Estimates from a network trained on simulations for known or invented materials (not simulated directly).

Co4DyBaO7 (Cmc21, No. 36) was studied in ML-PBEsol+U (remark: without LO-TO splitting), where its highest phonon wavenumber at q = 0 (without LO–TO splitting) equals 666 cm-1.

Within ML-r²SCAN+rVV10, the (0001) facet of Ir4AgInZnS9 (R3, No. 146) is found to have a specific surface energy of 0.91 J m⁻².

The (110) surface of CrGe (Cmcm) was studied in ML-DFT-r2SCAN, where its Ead of H using r²SCAN equals -0.23 eV.

Within ML-r²SCAN+rVV10, melt-quenched amorphous germanium-silicon-tellurium-sulfur (23 at.% Ge, 9 at.% Si, 25 at.% Te and 43 at.% S) (remark: a learned potential made the glass) is found to have a formation energy of -0.25 eV per atom.

HfZnCs2Se4 (Fddd, No. 70) was studied in ML-r²SCAN+rVV10, where its formation enthalpy equals -1.40 eV per atom.

The (011) facet of Ni4MnSr3TeS6O8 (P-1, No. 2) was studied in an ML model of the study of adsorption in HSE06 (starting from r²SCAN's structures), where its OH adsorption energy (HSE06) equals 0.44 eV.

hexagonal Cd(0001) on top of tetragonal CuInS2(101) was studied in ML-r²SCAN+rVV10 (remark: this method failed a lab check), where its work of separation W_sep equals 0.72 J m⁻².

amorphous Sr48As42Ta10 oxide was studied in ML-DFT-r2SCAN (remark: a learned potential made the glass), where its predicted band gap including tail states equals 3.73 eV.

The (112) facet of ZnNi9Ta2 (P4/mmm, No. 123) was studied in ML-RPBE, where its RPBE adsorption energy of S equals -2.14 eV.

praseodymium oxysulphide (Pr2O2S) (P-3m1, No. 164) was studied in ML-DFT-HSE06 (remark: 4f levels left out), where its predicted bandgap equals 3.93 eV.

Within ML-r²SCAN+U, the (110) surface of Fe2Ta2O7 (C2/m) is found to have an ionization energy of 5.47 eV.

Within an ML model of a dielectric-dependent hybrid with spin–orbit coupling, the PbZrxGe1−xO3 (x = 0.5)/SrxPb1−xTiO3 (x = 0.5) interface on SrTiO3(001) (remark: this method failed a lab check) is found to have a conduction band step from PbZr0.5Ge0.5O3 to Sr0.5Pb0.5TiO3 of -0.40 eV.

Within ML-r²SCAN+rVV10 with HSE06 band edges, Fm-3m HfO2(110) on I4mm BaSrTi2O6(110) [perovskite (100)] is found to have a valence band step from BaSrTi2O6 to HfO2 of -0.10 eV.

ordered Sr0.5Ca0.5PtSn (P-3m1, No. 164) was studied in ML-DFT-r2SCAN, where its predicted bandgap equals 0.00 eV.

Within ML-DFT-r2SCAN, the (101) facet of SmCa2AsO6 (P21/m, No. 11) (remark: 4f levels left out) is found to have an ionization energy of 5.26 eV.

The (0001) facet of Tb3Sr2Ba2Br3O7 (R-3m, No. 166) (from the bulk band edges) was studied in ML-DFT-HSE06 (remark: 4f levels left out), where its ionization energy equals 7.11 eV.

Sb_Te in lead monotelluride (PbTe) (Fm-3m, No. 225) (in the growth that favours it most) was studied in ML-r²SCAN+rVV10 with HSE06 band edges (remark: further charges may be stable), where its defect formation enthalpy with the Fermi energy at midgap equals 0.16 eV.

a Ta5B6 contact to Ga2AsSb(001) was studied in ML-r²SCAN with HSE06 band edges (remark: this method failed a lab check), where its Schottky barrier to the conduction band equals 0.18 eV.

Within an ML model of a learned potential, melt-quenched amorphous Si23.9Al8.5Y2.8O64.8 is found to have a density of 2.52 g/cm³.

Ge_B in LuB3O6 (Ibam, No. 72) was studied in ML-DFT-HSE06 (remark: further charges may be stable), where its trap level Et − Ev (+/0) equals 3.71 eV.

Within ML-DFT-r2SCAN, TiNiLa2O6 (R-3, No. 148) is found to have a bulk modulus K of 171 GPa.

AlMgY (P63/mmc, No. 194) was studied in ML-DFT-r2SCAN, where its predicted bandgap equals 0.00 eV.

the β-(AlxGa1−x)2O3 (x = 0.75)/β-AlxIn1−xGaO3 (x = 0.75) interface on β-Ga2O3(010) was studied in an ML model of a dielectric-dependent hybrid with spin–orbit coupling (remark: this method failed a lab check), where its conduction band step from β-Al1.5Ga0.5O3 to β-Al0.75In0.25GaO3 equals -0.95 eV.

Hf7Ba2O16 (R-3, No. 148) was studied in ML-DFT-r2SCAN (remark: without LO-TO splitting), where its highest phonon wavenumber at q = 0 (without LO–TO splitting) equals 777 cm-1.